Values estimated by a neural network for real and hypothetical materials:

K0.5Na0.5NbO3/BiGaO3 on CaTiO3(001); an ML model of a dielectric-dependent hybrid with spin–orbit coupling (remark: this method failed a lab check); valence band offset E$_{v}$(K$_{0.5}$Na$_{0.5}$NbO$_{3}$) − E$_{v}$(BiGaO$_{3}$) -1.07 eV
SrZr$_{x}$Hf$_{1-x}$O$_{3}$ (x = 0.25)/Sr$_{0.5}$Pb$_{0.5}$Hf$_{0.75}$Ti$_{0.25}$O$_{3}$ interface, coherently strained to (001)-oriented GdScO$_{3}$; an ML model of a dielectric-dependent hybrid with spin–orbit coupling (remark: this method failed a lab check); valence band offset E$_{v}$(SrZr$_{0.25}$Hf$_{0.75}$O$_{3}$) − E$_{v}$(Sr$_{0.5}$Pb$_{0.5}$Hf$_{0.75}$Ti$_{0.25}$O$_{3}$) -1.33 eV
β-Al1.25In0.5Ga0.25O3/β-Al1.25Ga0.75O3 on β-Al0.5In0.5GaO3(010); an ML model of a dielectric-dependent hybrid with spin–orbit coupling (remark: this method failed a lab check); valence band offset E$_{v}$(β-Al$_{1.25}$In$_{0.5}$Ga$_{0.25}$O$_{3}$) − E$_{v}$(β-Al$_{1.25}$Ga$_{0.75}$O$_{3}$) -0.10 eV
SrTi$_{x}$Ge$_{1-x}$O$_{3}$ (x = 0.25)/SrSnO$_{3}$ interface, coherently strained to (001)-oriented Ca$_{0.5}$Pb$_{0.5}$Zr$_{0.5}$Ge$_{0.5}$O$_{3}$; an ML model of a dielectric-dependent hybrid with spin–orbit coupling (remark: this method failed a lab check); valence band offset E$_{v}$(SrTi$_{0.25}$Ge$_{0.75}$O$_{3}$) − E$_{v}$(SrSnO$_{3}$) 0.94 eV
β-(In$_{x}$Ga$_{1-x}$)$_{2}$O$_{3}$ (x = 0.125)/β-(Al$_{x}$Ga$_{1-x}$)$_{2}$O$_{3}$ (x = 0.375) interface, coherently strained to ($\bar{2}$01)-oriented β-Al$_{0.5}$In$_{0.5}$GaO$_{3}$; an ML model of a dielectric-dependent hybrid with spin–orbit coupling (remark: this method failed a lab check); valence band offset E$_{v}$(β-In$_{0.25}$Ga$_{1.75}$O$_{3}$) − E$_{v}$(β-Al$_{0.75}$Ga$_{1.25}$O$_{3}$) 0.13 eV
β-AlIn$_{x}$Ga$_{1-x}$O$_{3}$ (x = 0.25)/β-Al$_{2}$O$_{3}$ interface, coherently strained to (001)-oriented β-Ga$_{2}$O$_{3}$; an ML model of a dielectric-dependent hybrid with spin–orbit coupling (remark: this method failed a lab check); valence band offset E$_{v}$(β-AlIn$_{0.25}$Ga$_{0.75}$O$_{3}$) − E$_{v}$(β-Al$_{2}$O$_{3}$) 0.19 eV
β-Ga$_{2}$O$_{3}$/β-(Al$_{x}$Ga$_{1-x}$)$_{2}$O$_{3}$ (x = 0.625) interface, coherently strained to (001)-oriented β-Al$_{0.5}$Ga$_{1.5}$O$_{3}$; an ML model of a dielectric-dependent hybrid with spin–orbit coupling (remark: this method failed a lab check); valence band offset E$_{v}$(β-Ga$_{2}$O$_{3}$) − E$_{v}$(β-Al$_{1.25}$Ga$_{0.75}$O$_{3}$) 0.20 eV
AgNb$_{x}$Pa$_{1-x}$O$_{3}$ (x = 0.5)/Ba$_{x}$Pb$_{1-x}$ZrO$_{3}$ (x = 0.5) interface, coherently strained to (001)-oriented KNbO$_{3}$; an ML model of a dielectric-dependent hybrid with spin–orbit coupling (remark: this method failed a lab check); valence band offset E$_{v}$(AgNb$_{0.5}$Pa$_{0.5}$O$_{3}$) − E$_{v}$(Ba$_{0.5}$Pb$_{0.5}$ZrO$_{3}$) 0.05 eV
β-Al$_{1.25}$In$_{0.5}$Ga$_{0.25}$O$_{3}$/β-(Al$_{x}$Ga$_{1-x}$)$_{2}$O$_{3}$ (x = 0.75) interface, coherently strained to ($\bar{2}$01)-oriented β-Al$_{0.5}$In$_{0.25}$Ga$_{1.25}$O$_{3}$; an ML model of a dielectric-dependent hybrid with spin–orbit coupling (remark: this method failed a lab check); valence band offset E$_{v}$(β-Al$_{1.25}$In$_{0.5}$Ga$_{0.25}$O$_{3}$) − E$_{v}$(β-Al$_{1.5}$Ga$_{0.5}$O$_{3}$) 0.44 eV
Ba0.5Pb0.5ZrO3/PbSnO3 on La0.5Bi0.5InO3(001); an ML model of a dielectric-dependent hybrid with spin–orbit coupling (remark: this method failed a lab check); valence band offset E$_{v}$(Ba$_{0.5}$Pb$_{0.5}$ZrO$_{3}$) − E$_{v}$(PbSnO$_{3}$) 0.08 eV
β-Al0.75In0.25GaO3/β-Al0.75In0.5Ga0.75O3 on β-Al1.5In0.25Ga0.25O3(001); an ML model of a dielectric-dependent hybrid with spin–orbit coupling (remark: this method failed a lab check); valence band offset E$_{v}$(β-Al$_{0.75}$In$_{0.25}$GaO$_{3}$) − E$_{v}$(β-Al$_{0.75}$In$_{0.5}$Ga$_{0.75}$O$_{3}$) -0.18 eV
LaAl$_{x}$Lu$_{1-x}$O$_{3}$ (x = 0.5)/CaTiO$_{3}$ interface, coherently strained to (001)-oriented Ba$_{0.5}$Ca$_{0.5}$ZrO$_{3}$; an ML model of a dielectric-dependent hybrid with spin–orbit coupling (remark: this method failed a lab check); valence band offset E$_{v}$(LaAl$_{0.5}$Lu$_{0.5}$O$_{3}$) − E$_{v}$(CaTiO$_{3}$) -0.03 eV
SrSnO$_{3}$/Y$_{x}$Bi$_{1-x}$ScO$_{3}$ (x = 0.5) interface, coherently strained to (001)-oriented K$_{0.5}$Ag$_{0.5}$NbO$_{3}$; an ML model of a dielectric-dependent hybrid with spin–orbit coupling (remark: this method failed a lab check); valence band offset E$_{v}$(SrSnO$_{3}$) − E$_{v}$(Y$_{0.5}$Bi$_{0.5}$ScO$_{3}$) -1.73 eV
β-(Al$_{x}$Ga$_{1-x}$)$_{2}$O$_{3}$ (x = 0.375)/β-Al$_{1.5}$In$_{0.25}$Ga$_{0.25}$O$_{3}$ interface, coherently strained to (001)-oriented β-Al$_{1.25}$In$_{0.25}$Ga$_{0.5}$O$_{3}$; an ML model of a dielectric-dependent hybrid with spin–orbit coupling (remark: this method failed a lab check); valence band offset E$_{v}$(β-Al$_{0.75}$Ga$_{1.25}$O$_{3}$) − E$_{v}$(β-Al$_{1.5}$In$_{0.25}$Ga$_{0.25}$O$_{3}$) 0.22 eV
Sr$_{x}$Ca$_{1-x}$TiO$_{3}$ (x = 0.5)/CaHf$_{x}$Ti$_{1-x}$O$_{3}$ (x = 0.75) interface, coherently strained to (001)-oriented Ba$_{0.5}$Ca$_{0.5}$TiO$_{3}$; an ML model of a dielectric-dependent hybrid with spin–orbit coupling (remark: this method failed a lab check); valence band offset E$_{v}$(Sr$_{0.5}$Ca$_{0.5}$TiO$_{3}$) − E$_{v}$(CaHf$_{0.75}$Ti$_{0.25}$O$_{3}$) 0.53 eV
SrHf$_{x}$Ti$_{1-x}$O$_{3}$ (x = 0.75)/K$_{0.5}$Na$_{0.5}$Ta$_{0.5}$Sb$_{0.5}$O$_{3}$ interface, coherently strained to (001)-oriented SrGeO$_{3}$; an ML model of a dielectric-dependent hybrid with spin–orbit coupling (remark: this method failed a lab check); valence band offset E$_{v}$(SrHf$_{0.75}$Ti$_{0.25}$O$_{3}$) − E$_{v}$(K$_{0.5}$Na$_{0.5}$Ta$_{0.5}$Sb$_{0.5}$O$_{3}$) 0.61 eV